{"formula": "At4 Br6 Cd1 Rb2", "sg": "Pban, orthorhombic", "case": "at 300 K", "xc": "ML-r²SCAN+rVV10", "isotopically pure κph [W/m-K]": 0.317}
{"formula": "Sr(NO3)2", "sg": "Pa-3", "case": "Y on Sr's site", "xc": "ML-DD-RSH-CAM", "remark": "further charges may be stable", "acceptor ionization energy (0/-) [eV]": 7.54}
{"formula": "C12H36Br8S6O2Si3", "sg": "P-1", "xc": "ML-r²SCAN+rVV10", "electron band mass [mₑ]": 3.6}
{"formula": "Hf1 Sb2 U1", "sg": "Cm, monoclinic", "xc": "ML-r2SCAN meta-GGA", "intraband plasma frequency [eV]": 2.25}
{"formula": "As1 Se4 Tl3", "sg": "I-43m, cubic", "xc": "ML-r²SCAN+rVV10", "electron band mass [mₑ]": 0.52}
{"formula": "Cl3 H4 Mg1 N1", "sg": "Pmc2_1, orthorhombic", "xc": "ML-r2SCAN meta-GGA", "electron band mass [mₑ]": 0.41}
{"formula": "ordered Hf1.5Zr0.5C", "sg": "Pm, monoclinic", "xc": "ML-r2SCAN meta-GGA", "ΔEf [eV/atom]": -0.76}
{"formula": "Cd18 Fe8 K5 Nd6 S37", "sg": "P3, trigonal", "xc": "ML-r2SCAN meta-GGA", "shear modulus [GPa]": 18.4}